Calculated results with some random noise added

[approximate HSE06] baddeleyite (zirconia), nitrogen dopant on an oxygen site complexed with an yttrium dopant on a zirconium site (remark: N_O–Y_Zr(+6) has rearranged away from the named sites; the host may rearrange around N_O–Y_Zr(+6); N_O–Y_Zr(+6) may not be converged): trap level E_t − E_v (6+/4+) = 0 eV
[approximate HSE06] 4H-SiC (P63mc), Ga on Si's site next to Si on C's site (remark: Ga_Si–Si_C(+5) can rearrange into a lower defect; Ga_Si–Si_C(+5) may not be converged; Ga_Si–Si_C(+1) can rearrange into a lower defect; Ga_Si–Si_C can rearrange into a lower defect): trap level E_t − E_v (5+/+) = 0.3 eV
[approximate HSE06] θ-alumina, hafnium dopant on an aluminum site complexed with a nitrogen dopant on an oxygen site: trap level E_t − E_v (0/−) = 6.43 eV
[approximate HSE06] beta-Ga2O3 (C2/m), Ti on Ga's site next to interstitial H: trap level E_t − E_v (2+/+) = 3.15 eV
[approximate HSE06] ferroelectric orthorhombic hafnium oxide, scandium dopant on a hafnium site complexed with an oxygen vacancy defect: trap level E_t − E_v (0/−) = 4.72 eV
[approximate HSE06] hafnon (hafnium silicate), phosphorus dopant on a silicon site complexed with a phosphorus dopant on a silicon site (remark: some electrons of P_Si–P_Si(-4) may be the host's own; P_Si–P_Si(-4) may not be converged): trap level E_t − E_v (2−/4−) = 6.47 eV
[approximate HSE06] bixbyite In2O3 (Ia-3), F on O's site next to Mg on In's site: trap level E_t − E_v (+/0) = 0.19 eV
[approximate HSE06] rocksalt magnesium oxide, aluminum dopant on a magnesium site complexed with a boron dopant on a magnesium site (remark: Al_Mg–B_Mg(-1) has rearranged away from the named sites; Al_Mg–B_Mg(-3) can rearrange into a lower defect; Al_Mg–B_Mg(-3) has rearranged away from the named sites; the host may rearrange around Al_Mg–B_Mg(-3); some electrons of Al_Mg–B_Mg(-3) may be the host's own; Al_Mg–B_Mg can rearrange into a lower defect): trap level E_t − E_v (−/3−) = 6.6 eV
[approximate HSE06] cubic yttrium oxide, silicon dopant on an yttrium site complexed with interstitial hydrogen: trap level E_t − E_v (2+/0) = 4.18 eV
[approximate HSE06] ordered Hf0.5Zr0.5O2 (Pc), carbon dopant on an oxygen site complexed with an yttrium dopant on a zirconium site, ordered alloy phase: trap level E_t − E_v (2−/3−) = 3.68 eV
[approximate HSE06] quartz (silica) (P3221), arsenic dopant on a silicon site complexed with interstitial fluorine: trap level E_t − E_v (+/0) = 0.16 eV
[approximate HSE06] 2H-WSe2 (P63/mmc), P on Se's site next to a vacancy of Se: trap level E_t − E_v (0/−) = 0.23 eV